* P4/mmm Sr2Nb5O9(001)/Pnma Li3PO4(101) interface, fit 2: ML-r2SCAN+rVV10 (remark: this method failed a lab check) ideal work of separation 1.1 J/m2
* Cmmm Nb5B6(010)/Fd-3m Co3O4(110) interface, fit 2: ML-r2SCAN+rVV10 (remark: this method failed a lab check) ideal work of separation 4.0 J/m2
* P4/nmm PrSF(001)/R-3 Ba2BiSbO6(10-11) interface: ML-r2SCAN+rVV10 (remark: this method failed a lab check) ideal work of separation 0.4 J/m2
* P63/mmc TaS2(0001)/Pnma SrY2O4(001) interface: ML-r2SCAN+rVV10 (remark: this method failed a lab check) ideal work of separation 0.6 J/m2
* I4/mmm Gd2BiO2(001)/Pm-3m CsPbF3(110) interface: ML-r2SCAN+rVV10 (remark: this method failed a lab check) ideal work of separation 1.6 J/m2
* Pbam Ca2SnO4(010)/R-3m KPrS2(10-14) interface: ML-r2SCAN+rVV10 (remark: this method failed a lab check) ideal work of separation 1.1 J/m2
* P63/mmc Na3P(0001)/I4/mmm Pt2Si(101) interface: ML-r2SCAN+rVV10 (remark: this method failed a lab check) ideal work of separation 1.5 J/m2
* P-43m Cu3NbS4(110) on Pmna PdP2O6(010): ML-r2SCAN+rVV10 (remark: this method failed a lab check) ideal work of separation 0.7 J/m2
* I-42d SiO2(001)/Fm-3m Mg2Ge(111) interface: ML-r2SCAN+rVV10 (remark: this method failed a lab check) ideal work of separation 1.7 J/m2
* F-43m ZnS(110)/I41/a BaAu2O4(110) interface: ML-r2SCAN+rVV10 (remark: this method failed a lab check) ideal work of separation 1.3 J/m2
* P63/mmc Sc2O2S(0001)/Fm-3m Cu(111) interface, fit 2: ML-r2SCAN+rVV10 (remark: this method failed a lab check) ideal work of separation 1.0 J/m2
* C2/m NbAs2(20-1)/P63/mmc Ho(0001) interface: ML-r2SCAN+rVV10 (remark: this method failed a lab check) ideal work of separation 3.5 J/m2
* I4/mmm Ba4As2O(001)/Fm-3m CdF2(111) interface, fit 2: ML-r2SCAN+rVV10 (remark: this method failed a lab check) ideal work of separation 0.8 J/m2
* Pm-3m PdCu3(110)/R-3m AgScO2(01-12) interface: ML-r2SCAN+rVV10 (remark: this method failed a lab check) ideal work of separation 1.6 J/m2
* Fd-3m TiW(111) [bcc (111)]/Fm-3m CaF2(110) interface: ML-r2SCAN+rVV10 (remark: this method failed a lab check) ideal work of separation 1.2 J/m2
* Fm-3m PbSe(100) on R-3c Al2O3(0001), fit 2: ML-r2SCAN+rVV10 (remark: this method failed a lab check) ideal work of separation 0.9 J/m2
* P-3m1 MgCl2(0001)/C2/m TaAs2(20-1) interface: ML-r2SCAN+rVV10 (remark: this method failed a lab check) ideal work of separation 0.2 J/m2
* F-43m YNiSb(100)/Pm-3m FeNi3(111) interface: ML-r2SCAN+rVV10 (remark: this method failed a lab check) ideal work of separation 2.9 J/m2
* Pnma PdSi(101)/F-43m InP(110) interface: ML-r2SCAN+rVV10 (remark: this method failed a lab check) ideal work of separation 1.4 J/m2
* R-3m CdCl2(0001)/Fm-3m KCl(100) interface: ML-r2SCAN+rVV10 (remark: this method failed a lab check) ideal work of separation 0.2 J/m2
* F-43m NiMnSb(100)/R-3m CuGaO2(01-12) interface: ML-r2SCAN+rVV10 (remark: this method failed a lab check) ideal work of separation 1.6 J/m2
* Ima2 Sr2In2O5(100) on Fm-3m CaSe(100), fit 2: ML-r2SCAN+rVV10 (remark: this method failed a lab check) ideal work of separation 1.4 J/m2
* R3m InSe(0001) on F-43m InSb(110): ML-r2SCAN+rVV10 (remark: this method failed a lab check) ideal work of separation 0.2 J/m2
* Pm-3m YbHg(110)/Pm-3m LuMg(100) interface: ML-r2SCAN+rVV10 (remark: this method failed a lab check) ideal work of separation 2.0 J/m2
* Fm-3m Co2MnGe(110)/R-3m Bi2GeTe4(0001) interface, fit 2: ML-r2SCAN+rVV10 (remark: this method failed a lab check) ideal work of separation 1.2 J/m2
* Im-3m Na(100)/F-43m InP(110) interface: ML-r2SCAN+rVV10 (remark: this method failed a lab check) ideal work of separation 0.9 J/m2
* P63mc BeO(0001)A/P63/mmc Sc2O2S(0001) interface: ML-r2SCAN+rVV10 (remark: this method failed a lab check) ideal work of separation 1.9 J/m2
* P63/mmc NiAs(10-10) on I-42m Ag2ZnSnS4(001): ML-r2SCAN+rVV10 (remark: this method failed a lab check) ideal work of separation 0.6 J/m2
* C2/m NbAs2(10-1)/P42/mnm MgSb2O6(101) interface: ML-r2SCAN+rVV10 (remark: this method failed a lab check) ideal work of separation 1.0 J/m2
* P4/nmm AgLaOS(001)/F-43m BeSe(110) interface: ML-r2SCAN+rVV10 (remark: this method failed a lab check) ideal work of separation 0.5 J/m2
* F-43m CdTe(110)/P-6m2 WC(11-20) interface: ML-r2SCAN+rVV10 (remark: this method failed a lab check) ideal work of separation 1.7 J/m2
* I-4 Cu2ZnSnSe4(100) on Fm-3m ZrN(100): ML-r2SCAN+rVV10 (remark: this method failed a lab check) ideal work of separation 1.5 J/m2